Output of a DFT surrogate for real and hypothetical materials:

| crystal | space group | theory | shear wave velocity [km/s] |
|---|---|---|---|
| Ti3ZrS2Se2 | P3m1 | ML-r2SCAN meta-GGA | 3.65 |
| TaVRu₂ | P4/mmm | ML-r2SCAN meta-GGA | 2.79 |
| SrAgAu₆ | P4/mmm | ML-r2SCAN meta-GGA | 1.041 |
| Rh₄Mg₃Bi | Ccc2 | ML-r2SCAN meta-GGA | 2.69 |
| MgFTa₂O₆ | Cm | ML-r²SCAN+U | 3.14 |
| Co₂CrB | Cmcm | ML-r2SCAN meta-GGA | 4.16 |
| Mg3Sr4Au4 | Immm | ML-r2SCAN meta-GGA | 1.53 |
| YRuBe₂B₂ | Pbam | ML-r2SCAN meta-GGA | 4.76 |